Estimates from a network trained on simulations for materials that may not exist (not first-principles results):

TcMn4Ba2P2N5 (space group P-1); ML-HSE; predicted bandgap energy 0.47 eV
Cd2AlSbCl4 (space group Cmme); ML-HSE; predicted bandgap energy 2.32 eV
In2MnSrBr2F8 (space group P4_2/mnm); ML-HSE; predicted bandgap energy 3.41 eV
AuRb2Br7 (space group I4/mmm); ML-HSE; predicted bandgap energy 1.68 eV
Cu6CaGe2 (space group I4/mmm); ML-HSE; predicted bandgap energy 0.00 eV
Ba15PaCd15Te3S12O16 (space group P-1); ML-HSE; predicted bandgap energy 0.62 eV
Sr2BO3Cl (space group P-3m1); ML-HSE; predicted bandgap energy 5.28 eV
NiMn3Se4S4 (space group P4/mcc); ML-HSE; predicted bandgap energy 0.00 eV
LuFrPo2 (space group R-3m); ML-HSE; predicted bandgap energy 1.55 eV
Th5N4H8 (space group P-1); ML-HSE; predicted bandgap energy 2.34 eV
Sr5Cd2Hf7B14O42 (space group R-3); ML-PBE0; predicted bandgap energy 6.96 eV
Zr12Bi4Te7S (space group Immm); ML-HSE; predicted bandgap energy 0.00 eV
HfTeSBr2 (space group I2_12_12_1); ML-HSE; predicted bandgap energy 1.57 eV
Ca5Sr5O14 (space group Cmmm); ML-HSE; predicted bandgap energy 4.33 eV
CdTbCsSe3 (space group Cmcm); ML-HSE06+D3 (remark: 4f levels left out); predicted bandgap energy 3.03 eV
Rb2BCl4F (space group Pnma); ML-HSE; predicted bandgap energy 6.81 eV
Cs4RbK3Br8 (space group Pmmn); ML-HSE; predicted bandgap energy 5.51 eV
CrRaO3 (space group C2/m); ML-HSE; predicted bandgap energy 2.22 eV
BiU2Sr5O (space group I4/mcm); ML-HSE; predicted bandgap energy 0.00 eV
Y3CoIn2O12 (space group C2/m); ML-HSE; predicted bandgap energy 1.89 eV
BiAc3S3 (space group P2_13); an ML model of an optimally tuned hybrid with spin-orbit coupling; predicted bandgap energy 1.40 eV
K4FeTe3 (space group P213); ML-HSE; predicted bandgap energy 2.56 eV
HfGeF8 (space group C2/c); ML-HSE; predicted bandgap energy 8.21 eV
Mg2ZnO3 (space group Pmmn); ML-GW (G₀W₀@r2SCAN); predicted bandgap energy 5.58 eV